Neural-network predictions (not simulated directly).

| crystal | symmetry | theory | longitudinal sound velocity [km/s] |
|---|---|---|---|
| SrY2S4 | Pnma | ML-r2SCAN+rVV10 | 5.37 |